Estimated by a model fitted to DFT

[ML-r2SCAN+rVV10] Fd-3m LaPt2(110) on Pm-3n Mo3Si(110): work of separation = 3.9 J/m²
[ML-r2SCAN+rVV10] cesium(110) (Im3̄m)/lanthanum(100) (Fm3̄m) stack: work of separation = 0.37 J/m²
[ML-r2SCAN+rVV10] ScPd₃(100) (Pm3̄m)/zirconium diselenide (0001) (P3̄m1) stack (remark: this method failed a lab check: work of separation): work of separation = 1.55 J/m²
[ML-r2SCAN+rVV10] calcium magnesium nitride (101̄1) (P3̄m1)/boron nitride (0001) (P6₃/mmc) stack: work of separation = 0.32 J/m²
[ML-r2SCAN+rVV10] cobalt(111) (Fm3̄m)/potassium lanthanum sulfide (0001) (R3̄m) stack (remark: this method failed a lab check: work of separation): work of separation = 0.4 J/m²
[ML-r2SCAN+rVV10] LiPb(112̄0) (R3̄m)/hafnium oxide (110) (Fm3̄m) stack (remark: this method failed a lab check: work of separation): work of separation = 1.6 J/m²
[ML-r2SCAN+rVV10] SmRh(100) (Pm3̄m)/sodium chloride (110) (Fm3̄m) stack (remark: this method failed a lab check: work of separation): work of separation = 0.74 J/m²
[ML-r2SCAN+rVV10] V₃S(110) (I4̄2m)/Nb₂B₃(111) (Cmcm) stack: work of separation = 3.98 J/m²
[ML-r2SCAN+rVV10] P6/mmm YGa2(11-20) on Fm-3m Pd(111): work of separation = 4.06 J/m²
[ML-r2SCAN+rVV10] tungsten carbide (112̄0) (P6̄m2)/chromium(110) (Im3̄m) stack: work of separation = 4.53 J/m²
[ML-r2SCAN+rVV10] beryllium(0001) deposited on iridium oxide (100) (rutile type) (remark: this method has passed no lab check, and failed one on pairs that react): work of separation = 5.23 J/m²
[ML-r2SCAN+rVV10] nickel(111) deposited on silicon carbide (110) (zinc blende structure) (remark: this method failed its lab check): work of separation = 3.72 J/m²
[ML-r2SCAN+rVV10] chromium tetraboride (001) (Pnnm)/hafnium(0001) (P6₃/mmc) stack: work of separation = 4.65 J/m²
[ML-r2SCAN+rVV10] thulium(0001) (P6₃/mmc)/LaRu₂(111) (Fd3̄m) stack: work of separation = 2.89 J/m²
[ML-r2SCAN+rVV10] P-3m1 TiSe2(0001) on P63/mmc Ta2GaC(0001): work of separation = 2.32 J/m²
[ML-r2SCAN+rVV10] gallium nitride (110) (F4̄3m)/arsenic pentoxide (110) (P2₁2₁2₁) stack: work of separation = 1.2 J/m²
[ML-r2SCAN+rVV10] PdHg(101) (P4/mmm)/niobium diarsenide (101̄) (C2/m) stack: work of separation = 1.48 J/m²
[ML-r2SCAN+rVV10] TaIr₃(110) (Pm3̄m)/ScRh₃(111) (Pm3̄m) stack: work of separation = 4.62 J/m²
[ML-r2SCAN+rVV10] vanadium nitride (100) (Fm3̄m)/LaRh(001) (Cmcm) stack: work of separation = 1.96 J/m²
[ML-r2SCAN+rVV10] diiridium phosphide (110) (Fm3̄m)/dirhodium phosphide (110) (Fm3̄m) stack: work of separation = 4.67 J/m²
[ML-r2SCAN+rVV10] potassium bromide (100) (Fm3̄m)/yttrium orthosilicate (101̄) (C2/c) stack: work of separation = 0.75 J/m²
[ML-r2SCAN+rVV10] tantalum nitride (101̄0) (P6̄m2)/AuSn₄(010) (Ccce) stack: work of separation = 0.9 J/m²
[ML-r2SCAN+rVV10] P63/mmc Nb2AlC(0001) on Pm-3m FeRh(110): work of separation = 4.73 J/m²
[ML-r2SCAN+rVV10] Fm-3m CoSi2(111) on I-42d CuAlSe2(101) (remark: this method failed a lab check: work of separation): work of separation = 1.25 J/m²
[ML-r2SCAN+rVV10] Pm-3m Ti3AlC(100) on Pnma PbBr2(100) (remark: this method failed a lab check: work of separation): work of separation = 1.08 J/m²
[ML-r2SCAN+rVV10] dititanium oxide (011̄1) (P3̄m1)/platinum(II) sulfide (101) (P4₂/mmc) stack (remark: this method failed a lab check: work of separation): work of separation = 3.07 J/m²
[ML-r2SCAN+rVV10] PtAl(100) (P2₁3)/Si₃Ge(110) (P4̄m2) [diamond structure (100)] stack (remark: this method failed a lab check: work of separation): work of separation = 2.19 J/m²
[ML-r2SCAN+rVV10] molybdenum mononitride (101̄0) (P6₃mc)/niobium iron antimonide (110) (F4̄3m) stack (remark: this method failed a lab check: work of separation): work of separation = 2.97 J/m²
[ML-r2SCAN+rVV10] Fm-3m Ag(111) on R-3m KPrO2(0001) (remark: this method failed a lab check: work of separation): work of separation = 0.43 J/m²
[ML-r2SCAN+rVV10] V₃B₄(001) (Immm)/carbon(111) (Fd3̄m) stack (remark: this method failed a lab check: work of separation): work of separation = 6.08 J/m²
[ML-r2SCAN+rVV10] silicon nitride (0001) (P6₃/m)/cesium zirconium chloride (111) (Fm3̄m) stack: work of separation = 0.54 J/m²
[ML-r2SCAN+rVV10] Fm-3m ZrB12(111) on Pm-3m VRh3(100): work of separation = 5.81 J/m²